| compound | symmetry | method | result |
|---|---|---|---|
| tetragonal Ca$_6$Al$_7$O$_{16}$F | I$\bar{4}$2d | ML-r²SCAN | estimated band-gap deformation potential dE_g/d ln V -3.11 eV |
| rhombohedral CaRh$_2$Mn | R$\bar{3}$m | ML-r²SCAN | dip position in the reflection spectrum 469 nm |